Surrogate-model predictions

Within estimated HSE06, C on the Ce sublattice and a single Mn interstitial on neighbouring sites in fluorite CeO2 (remark: shallow levels aren't counted) is found to have a thermodynamic charge transition level (-1/-2) from the valence band of 3.05 eV.

Within ML-HSE06, Mo on the Ga site beside a C_O substitution in monoclinic Ga2O3 is found to have a complex binding energy for total charge +4 of -0.59 eV.